Rough figures, taken from calculations and perturbed at random

compound & case & method & remark & binding energy (positive if they attract) (Sn_Ga(+1) + v_Ga(+1) → Sn_Ga–v_Ga(+2)) [eV] \\
\hline
β-Ga2O3 & Ga vacancy beside Sn on the Ga site & approximate HSE06 & Sn_Ga–v_Ga(+2) can rearrange into a lower defect; the host may rearrange around Sn_Ga–v_Ga(+2); Sn_Ga–v_Ga can rearrange into a lower defect; v_Ga(+1) can rearrange into a lower defect; the host may rearrange around v_Ga(+1); v_Ga can rearrange into a lower defect & 0.49 \\